{"compound": "Ti8Al10Bi2Mo12Ir", "space_group": "R3", "method": "ML-r2SCAN", "absorption of a small sphere in water (700 to 1350 nm) [μm²/μm³]": 3.73}